Surrogate-model predictions

Crystal	Method	Work of separation [J m-2]
VB(010) covered by ScAl3(110)	ML-r²SCAN+rVV10	4.22